Output of a DFT surrogate (not calculations):

We ran ML-r²SCAN on a-Hf0.49Zr0.25La0.26O0.784N0.724 (remark: a learned potential made the glass) and found that its static dielectric constant is 25.9.
We ran ML-HSE on a Mn-site vacancy (V_Mn) in Mn1 S6 Sn3 (P21/m, monoclinic) (remark: further charges may be stable) and found that its transition level above valence band (0/-1) is 0.26 eV.
We ran ML-HSE on Ca1 I8 Na3 Tl3 (Cmcm, orthorhombic) and found that its electronic permittivity is 4.01.
When Lu6HfTi3O17 (P-3m1) is calculated with ML-r²SCAN (remark: without LO-TO splitting), the top optical phonon is 792 cm⁻¹.
When Ge2 Rh3 Zr1 (P21/m, monoclinic) is calculated with ML-r²SCAN, the shear modulus is 69 GPa.
We ran ML-r²SCAN on a neutral O-site vacancy (V_O) in O4 Pb2 Si1 (P-1, triclinic) (O-rich conditions) and found that its defect formation energy is 4.39 eV.
When MgGeAs2(001) on top of CrN(100) is calculated with ML-r2SCAN+rVV10 (remark: this method failed a lab check), the work of separation is 1.20 J/m².
When the Mg impurity in Cu at T = 700 K is calculated with ML-r²SCAN, the free energy of segregation to grain boundaries is -0.45 eV.
When Ge7Ti2V4O21 (R-3m) is calculated with ML-r²SCAN, the bulk modulus is 79 GPa.
When Ga1 O2 Se2 Zn3 Zr4 (P-42m, tetragonal) is calculated with ML-r²SCAN, the energy of formation is -1.43 eV per atom.
When Ba2 Mn1 N2 (I4/mmm, tetragonal) is calculated with ML-r²SCAN (remark: without LO-TO splitting), the top optical phonon is 725 cm⁻¹.
When YZn3/CdZnTe2(001) is calculated with ML-r2SCAN with HSE06 band edges (remark: this method failed a lab check), the electron barrier is 0.42 eV.
We ran ML-r2SCAN+rVV10 on amorphous Ge13Zr4S61Te22 (remark: a learned potential made the glass) and found that its Young's modulus is 16.2 GPa.
We ran ML-r²SCAN on Ir1 Ni1 Sb4 Sc2 (Amm2, orthorhombic) and found that its energy of formation is -0.59 eV per atom.
When a neutral O-site vacancy (V_O) in La2 O2 Sb1 (I4/mmm, tetragonal) (O-rich conditions) is calculated with ML-r²SCAN, the defect formation energy is 6.13 eV.
When the β-(LuxSc1−x)2O3 (x = 0.375)/β-AlInxGa1−xO3 (x = 0.5) heterojunction, coherently strained to (010)-oriented β-Al1.5In0.25Ga0.25O3 is calculated with an ML model of a dielectric-dependent hybrid with spin–orbit coupling (remark: this method failed a lab check), the electron barrier from the first layer into the second is -1.82 eV.